ordered Zr₁.₅Ti₀.₅Cu (space group Fd3̄m); ML-r²SCAN; bulk modulus: 115 GPa